At the ML-DFT (r2SCAN) level, Sr23HgSi8O40 (P4) shows a density-of-states mass of conduction electrons of 1.00 m_e.
At the ML-r²SCAN+rVV10 level, Cs2NpTe3 (P21/c, No. 14) shows a density-of-states mass of conduction electrons of 8.3 m_e.
According to ML-r²SCAN+U, NiCoMoO4 (P4122, No. 91) has a density-of-states mass of conduction electrons of 3.7 m_e.
At the ML-r²SCAN+rVV10 level, C12H25InO5 (P1, No. 1) shows a density-of-states mass of conduction electrons of 3.0 m_e.
At the ML-DFT (r2SCAN) level, Ba3Nd2F12 (P-6, No. 174) shows a density-of-states mass of conduction electrons of 3.9 m_e.
According to ML-r²SCAN+U, Sr2NbIrS6 (Fm-3m, No. 225) has a density-of-states mass of conduction electrons of 1.17 m_e.
At the ML-r²SCAN+rVV10 level, CsYZnSe3 (Cmcm, No. 63) shows a density-of-states mass of conduction electrons of 0.99 m_e.
According to ML-DFT (r2SCAN), Rb2K2TiSiF12 (R-3m, No. 166) has a density-of-states mass of conduction electrons of 36 m_e.
At the ML-r²SCAN+rVV10 level, UH5C8NO8 (C2/c) shows a density-of-states mass of conduction electrons of 25.7 m_e.
At the ML-DFT (r2SCAN) level, ordered K0.75Rb0.25TlPbO3 (P2/c, No. 13) shows a density-of-states mass of conduction electrons of 0.60 m_e.
At the ML-r²SCAN+U level, SrCa7Mn6Ga2O23 (P1) shows a density-of-states mass of conduction electrons of 1.02 m_e.
According to ML-r²SCAN+rVV10, MoCuAsS (R3m, No. 160) has a density-of-states mass of conduction electrons of 1.62 m_e.
At the ML-DFT (r2SCAN) level, Sr2GaRuO6 (Imm2, No. 44) shows a density-of-states mass of conduction electrons of 3.2 m_e.
According to ML-DFT (r2SCAN), Ba2Si3O8 (dibarium trisilicate) (P31c, No. 159) has a density-of-states mass of conduction electrons of 0.49 m_e.
According to ML-r²SCAN+rVV10, Fr2AgSbCl6 (I41/acd, No. 142) has a density-of-states mass of conduction electrons of 0.91 m_e.
At the ML-r²SCAN+rVV10 level, H32S13N2O13 (P21/m, No. 11) shows a density-of-states mass of conduction electrons of 5.4 m_e.